Surrogate-model predictions

[ML-estimated r²SCAN+rVV10] Na(110) [Im-3m] grown on Nb₃Se₄(11-20) [P6₃/m]: work of separation (WoS) = 0.9 J/m^2
[ML-estimated r²SCAN+rVV10] P63/mmc Hf(10-10) on P-3m1 PtSe2(0001): work of separation (WoS) = 2.3 J/m^2
[ML-estimated r²SCAN+rVV10] CuAl(10-1) [C2/m] grown on Ag(110) [Fm-3m]: work of separation (WoS) = 2.5 J/m^2
[ML-estimated r²SCAN+rVV10] TiGe₂(111) [Fddd] grown on YPd₃(100) [Pm-3m]: work of separation (WoS) = 3.1 J/m^2
[ML-estimated r²SCAN+rVV10] MoSi₂(101) [I4/mmm] grown on Sr₂NBr(0001) [R-3m] (remark: this method failed a lab check: work of separation): work of separation (WoS) = 0.3 J/m^2
[ML-estimated r²SCAN+rVV10] Co₂Si(001) [Pnma] grown on ThRh₃(110) [Pm-3m]: work of separation (WoS) = 4.5 J/m^2
[ML-estimated r²SCAN+rVV10] film of Cr(110) on SrO(001) (remark: this method failed a lab check: a work of adhesion's change between two substrates): interfacial cleavage energy = 1.2 J/m^2
[ML-estimated r²SCAN+rVV10] Tl(10-10) [P6₃/mmc] grown on VNi₃(101) [I4/mmm]: work of separation (WoS) = 2.6 J/m^2
[ML-estimated r²SCAN+rVV10] CdS(110) [F-43m] grown on BaPbO₃(100) [Imma]: work of separation (WoS) = 1.2 J/m^2
[ML-estimated r²SCAN+rVV10] Ti₅Te₄(110) [I4/m] grown on Nd(0001) [P6₃/mmc]: work of separation (WoS) = 1.5 J/m^2
[ML-estimated r²SCAN+rVV10] Rh(100) [Fm-3m] grown on ZnWO₄(010) [P2/c] (remark: this method failed a lab check: work of separation): work of separation (WoS) = 1.2 J/m^2
[ML-estimated r²SCAN+rVV10] TaS₂(0001) [P6₃/mmc] grown on CdSe(111)A [F-43m] (remark: this method failed a lab check: work of separation): work of separation (WoS) = 0.4 J/m^2